Task: estimate the ML-r2SCAN meta-GGA result for the (010) surface of Lu4Ni2GaGe4 (C2/m).
Answer: surface energy 1.48 J/m2